Estimates, from a fitted model

compound | ML-estimated Youngs modulus [GPa]
Sc₆Co₂₃: 165
Zr₂Nb₃O₂Mo₃: 243
Ta₀.₁V₀.₉C: 464
In₀.₉₆Sb₀.₀₄: 24.0
Er2Tb2Y2Si6O21: 168
Ti₀.₄₈Zr₀.₅₂B₂: 546
Mg₅V₆O₂₀: 108
AlSiMo: 301